Q: What does ML-r2SCAN with HSE06 band edges give for As on S's site in Ag6Si2S7 in P21/c (in the growth that favours it most) (remark: further charges may be stable)?
A: The formation energy with Fermi level in mid gap is 0.79 eV.